Within ML-r2SCAN, Hf₂PN (space group #123) (remark: without LO-TO splitting) is found to have a highest phonon wavenumber at q = 0 (without LO–TO splitting) of 520 cm-1.

SrP₈As₃ (space group #216) was studied in ML-r2SCAN, where its B0 equals 46.2 GPa.

Na₂ZrGe₃F₁₄ (space group #4) was studied in ML-r2SCAN, where its effective mass of electrons equals 6.5 mₑ.

Within ML-r²SCAN+rVV10, C₃H₃NO₂ (space group #64) is found to have an effective mass of holes of 4.1 mₑ.

Nd3WSn2Si12 (space group Cmmm) was studied in ML-r2SCAN, where its B0 equals 90 GPa.

Within ML-r²SCAN+rVV10, monolayer α-In2Se3 (octahedral In down) on Ru(0001) is found to have an unrelaxed work of separation W_sep of 2.13 J/m².

Within an ML model of a dielectric-dependent hybrid + SOC, β-Al0.75Ga1.25O3/β-Al1.25In0.5Ga0.25O3 on β-Al0.75In0.25GaO3(010) (remark: this method failed a lab check) is found to have a conduction band offset (β-Al₁.₂₅In₀.₅Ga₀.₂₅O₃ relative to β-Al₀.₇₅Ga₁.₂₅O₃) of -0.38 eV.

amorphous In73Ge27 oxide was studied in ML-r²SCAN+rVV10 (remark: a learned potential made the glass), where its mass density (ρ) equals 6.26 g cm⁻³.

The (110) surface of GeWGa2 (space group Fm-3m) was studied in ML-r2SCAN, where its H adsorption energy (r2SCAN) equals -0.46 eV.

Within ML-r²SCAN+rVV10, the Os(0001)/HfGeO₄(001) interface (remark: this method failed a lab check) is found to have a work of separation of 1.61 J/m².

FeNiSn (space group #216) was studied in ML-r2SCAN, where its B0 equals 126 GPa.

Within ML-r²SCAN+rVV10, amorphous silicon aluminum calcium oxide (Si₀.₄₄Al₀.₃₉Ca₀.₁₇O₁.₆₃₅) (remark: a learned potential made the glass) is found to have a formation energy per atom (E_form) of -3.15 eV atom⁻¹.

Within ML-r²SCAN+rVV10, the (001) surface of C5H16Br2MgO9P2 (space group P-1) (from the bulk band edges) is found to have an ionization potential (IP) of 6.44 eV.

One lithium and one strontium atom with their lattice sites swapped in CsLiSrCl₄ (space group #11) (charge: 0) was studied in ML-r²SCAN+rVV10, where its energy required to interchange two atoms on nearby lattice sites equals 1.28 eV.

Td-MoTe₂/1L-Sb₂Te₃ was studied in ML-r²SCAN+rVV10, where its unrelaxed work of separation W_sep equals 0.27 J/m².

A neutral vacancy on the tellurium sublattice in Sr₃TlSi₂TePb (space group #4) (Te-rich growth conditions) was studied in ML-r²SCAN+rVV10, where its E_form equals 3.92 eV.

Ba3In5 (space group Cmcm) was studied in ML-r2SCAN, where its B0 equals 31.1 GPa.

Na₄CoO₄ (space group #2) was studied in ML-HSE06, where its estimated energy gap equals 3.31 eV.

Within ML-r²SCAN+rVV10 with HSE06 band edges, TiAl(101) on GaPO4(01−12) (berlinite structure) is found to have a Schottky barrier height for electrons of 2.12 eV.

Within ML-r²SCAN on a learned potential's paths, V(Sr) migration in Sr₃Mo₂O₉ (space group #15) (ion charge: 2, path: the easiest) is found to have an Em of 1.00 eV.

W(110)/1L-α-In₂Se₃ (tetrahedral In down) was studied in ML-r²SCAN+rVV10 with HSE06 band edges (remark: this method failed a lab check), where its Schottky barrier height for electrons equals 0.49 eV.

CaSnIrAuF11 (space group Imma) was studied in ML-r²SCAN and HSE06, where its εs equals 5.64.

Within ML-r2SCAN, CaZrGe₂O₇ (space group #5) is found to have an effective mass of electrons of 0.50 mₑ.

Within ML-r2SCAN, the (312) facet of Pd₅GaSi (space group #123) is found to have an electron work function of 4.58 eV.